Machine-learning estimates, not calculations

We ran estimated r²SCAN+rVV10 on δ-Ni2Si (100) on a tetragonal TiAl3 (101) substrate and found that its ideal work of separation is 4.31 J/m².
When C (111) (diamond structure) with a Nb (110) overlayer is calculated with estimated r²SCAN+rVV10 (remark: this method failed its lab check), the ideal work of separation is 2.98 J/m².
When rock-salt PaN (100) on a trigonal Rb2PtC2 (10-10) substrate is calculated with estimated r²SCAN+rVV10 (remark: this method failed a lab check: work of separation), the ideal work of separation is 0.45 J/m².
We ran estimated r²SCAN+rVV10 on fcc Co (111) on a tetragonal Sr4As2O (001) substrate (remark: this method failed a lab check: work of separation) and found that its ideal work of separation is 1.17 J/m².
We ran estimated r²SCAN+rVV10 on monoclinic Nb2Se3 (10-1) on an α-Pt2Si (101) substrate and found that its ideal work of separation is 1.01 J/m².
We ran estimated r²SCAN+rVV10 on orthorhombic NiSi (111) on an orthorhombic SrSn (010) substrate and found that its ideal work of separation is 1.68 J/m².
We ran estimated r²SCAN+rVV10 on MgF2 (101) (rutile type) with a Sn (100) overlayer (remark: this method failed a lab check: a work of adhesion's change between two substrates) and found that its ideal work of separation is 0.3 J/m².
When I41/a CaZnF4(001) on R3m KBrO3(11-20) is calculated with estimated r²SCAN+rVV10, the ideal work of separation is 0.61 J/m².
We ran estimated r²SCAN+rVV10 on orthorhombic NiGe (001) on a tetragonal BaO2 (110) substrate (remark: this method failed a lab check: work of separation) and found that its ideal work of separation is 0.73 J/m².
When trigonal HfTe2 (0001) on a tetragonal SrO2 (001) substrate is calculated with estimated r²SCAN+rVV10 (remark: this method failed a lab check: work of separation), the ideal work of separation is 0.33 J/m².
When LaB6 (111) (calcium hexaboride type) with a CoAl (110) overlayer is calculated with estimated r²SCAN+rVV10 (remark: this method has passed no lab check, and failed one on pairs that react), the ideal work of separation is 2.19 J/m².
We ran estimated r²SCAN+rVV10 on fcc Ag (111) on a MAX-phase Ti2GaN (0001) substrate and found that its ideal work of separation is 3.68 J/m².
When hexagonal Ta3AlC2 (0001) on a monoclinic LaVO4 (010) substrate is calculated with estimated r²SCAN+rVV10 (remark: this method failed a lab check: work of separation), the ideal work of separation is 1.95 J/m².
When P63/mmc CuS(0001) on Pm-3n V3Si(111) is calculated with estimated r²SCAN+rVV10, the ideal work of separation is 4.28 J/m².
When tetragonal NbP (101) on a cubic BaSnO3 (110) substrate is calculated with estimated r²SCAN+rVV10 (remark: this method failed a lab check: work of separation), the ideal work of separation is 2.58 J/m².
When cubic La (111) on a monoclinic ZrSe3 (001) substrate is calculated with estimated r²SCAN+rVV10 (remark: this method failed a lab check: work of separation), the ideal work of separation is 2.1 J/m².
When tetragonal SrWO4 (112) on a rhombohedral BaSnF6 (10-10) substrate is calculated with estimated r²SCAN+rVV10, the ideal work of separation is 0.66 J/m².
When P-3m1 Sc2C(01-11) on P42/nmc Nb4O5(101) is calculated with estimated r²SCAN+rVV10, the ideal work of separation is 2.67 J/m².
We ran estimated r²SCAN+rVV10 on cubic InAs (111)A on a rhombohedral KSmS2 (0001) substrate and found that its ideal work of separation is 0.25 J/m².
When cubic LaH2 (111) on an orthorhombic BaCO3 (100) substrate is calculated with estimated r²SCAN+rVV10 (remark: this method failed a lab check: work of separation), the ideal work of separation is 0.73 J/m².
When orthorhombic LaRh (010) on an orthorhombic ScSi (001) substrate is calculated with estimated r²SCAN+rVV10, the ideal work of separation is 1.44 J/m².
We ran estimated r²SCAN+rVV10 on monoclinic ScNbO4 (010) on a tetragonal BaWO4 (101) substrate and found that its ideal work of separation is 0.79 J/m².
When R-3 Pd20Te7(01-12) on Im-3m Fe(110) is calculated with estimated r²SCAN+rVV10, the ideal work of separation is 3.04 J/m².
We ran estimated r²SCAN+rVV10 on hexagonal Zr5Al3C (10-10) on a hcp Os (10-10) substrate and found that its ideal work of separation is 4.84 J/m².
When orthorhombic Ag5SbS4 (110) on a hexagonal BN (0001) substrate is calculated with estimated r²SCAN+rVV10, the ideal work of separation is 0.26 J/m².
When P63/mmc Ti(0001) on P42/mnm CoGa3(001) is calculated with estimated r²SCAN+rVV10, the ideal work of separation is 3.92 J/m².
When GaN (10−10) (wurtzite type) with a RuAl (110) overlayer is calculated with estimated r²SCAN+rVV10 (remark: this method failed its lab check), the ideal work of separation is 2.41 J/m².
We ran estimated r²SCAN+rVV10 on Al3Sc(111) on CaZrO3(001) (orthorhombic perovskite structure) (remark: this method failed a lab check: a work of adhesion's change between two substrates) and found that its ideal work of separation is 1.29 J/m².
We ran estimated r²SCAN+rVV10 on RuO2 (100) (rutile type) with a Zn (0001) overlayer (remark: this method has passed no lab check, and failed one on pairs that react) and found that its ideal work of separation is 1.63 J/m².
When Na(110) on Si-ended Mo3Si(110) (A15 structure) is calculated with estimated r²SCAN+rVV10 (remark: this method has passed no lab check, and failed one on pairs that react), the ideal work of separation is 1.45 J/m².
When hexagonal Ti5Si3 (10-10) on a tetragonal BaMoO4 (112) substrate is calculated with estimated r²SCAN+rVV10 (remark: this method failed a lab check: work of separation), the ideal work of separation is 2.02 J/m².
We ran estimated r²SCAN+rVV10 on half-Heusler ZrCoBi (100) on a tetragonal AgGaSe2 (101) substrate and found that its ideal work of separation is 1.45 J/m².